Output of a DFT surrogate for known or invented materials.

At the ML-r2SCAN+U+rVV10 level, TlNiInCl6 in P312 shows an effective mass (holes) of 1.4 m0.
According to ML-r2SCAN+rVV10 with HSE06 band edges, the trigonal Ge2As2Te5(0001)/trigonal Ge2Sb2Te5(0001) interface has a VBM of Ge2As2Te5 relative to Ge2Sb2Te5 of -0.1 eV.